Surrogate-model predictions for possibly hypothetical materials (not calculations)

At the ML-r²SCAN level, AlIr₂TiLa (I4̄m2, No. 119) shows a modulus of hydrostatic compression of 141 GPa.
At the ML-r²SCAN+U level, TaMnRa₄O₈ (Cmmm, No. 65) shows a modulus of hydrostatic compression of 99 GPa.